Surrogate-model predictions

According to ML-estimated DFT-HSE06, Be replacing Al adjacent to Cl replacing As in B3 aluminum arsenide has a complex binding energy ((Be_Al-Cl_As)[+] from Be_Al[-] + Cl_As[2+], positive = bound) of 1.19 eV.
At the estimated DFT-HSE06 level, Sc replacing Zr adjacent to a native O interstitial in ordered Hf0.5Zr0.5O2 (Pc) (atomically ordered alloy) shows a complex binding energy ((Sc_Zr-O_i)[-] from Sc_Zr[-] + O_i[0], positive = bound) of 0.25 eV.
At the surrogate DFT-HSE06 level, Zn replacing Ce adjacent to Na in an interstitial position in cubic ceria shows a complex binding energy ((Zn_Ce-Na_i)[0] from Zn_Ce[-] + Na_i[+], positive = bound) of 0.97 eV.
At the surrogate DFT-HSE06 level, F replacing P adjacent to Re replacing Ga in zinc-blende gallium phosphide shows a complex binding energy ((F_P-Re_Ga)[0] from F_P[0] + Re_Ga[0], positive = bound) of 1.01 eV.
According to ML-estimated DFT-HSE06, Cu in an interstitial position adjacent to a native In interstitial in c-indium oxide has a complex binding energy ((Cu_i-In_i)[2+] from Cu_i[+] + In_i[+], positive = bound) of 0.05 eV.
According to ML-predicted DFT-HSE06, Ba replacing Ti adjacent to Si replacing Ti in anatase titanium dioxide (I4_1/amd) has a complex binding energy ((Ba_Ti-Si_Ti)[2-] from Ba_Ti[2-] + Si_Ti[0], positive = bound) of 0.5 eV.
According to ML-DFT-HSE06, a vacancy of Al next to interstitial O in α-Al2O3 (R-3c) has a complex binding energy ((Vac_Al-O_i)[0] from Vac_Al[0] + O_i[0], positive = bound) of 2.57 eV.
According to ML-estimated DFT-HSE06, Y replacing Ga adjacent to a native Ga interstitial in wurtzite gallium nitride has a complex binding energy ((Y_Ga-Ga_i)[-] from Y_Ga[0] + Ga_i[+] + 2 e⁻, positive = bound) of 0.54 eV.